Machine-learning estimates, not calculations

wurtzite AlN, K_Al-V_Al pair by ML-HSE06 -> binding energy of the pair in charge state -1 2.44 eV
α-quartz SiO2, Cu_i-F_i pair by ML-HSE06 -> binding energy (positive if they attract) (between neutral defects) 5.87 eV
bixbyite In2O3 (space group Ia-3), complex of an extra, interstitial Li atom and an extra, interstitial N atom by surrogate HSE06 -> association energy for Li_i(+1) + N_i(0) → Li_i–N_i(+1) 0.34 eV
anatase TiO2, Mn on Ti's site next to interstitial Mn by estimated HSE06 -> energy lowering upon pairing, Mn_Ti(0) + Mn_i(+4) → Mn_Ti–Mn_i(+4) 0.33 eV